amorphous Si21.9Mg17.2O60.9 | ML-DFT (r2SCAN) (remark: a learned potential made the glass) | estimated bandgap with tail states 4.30 eV